Surrogate-model predictions

- ferroelectric orthorhombic hafnia, nearest-neighbor Cu_{i}–Be_{Hf} pair: ML-estimated DFT-HSE06 (remark: shallow levels aren't counted) (3+/2+) level relative to the valence band maximum 0.56 eV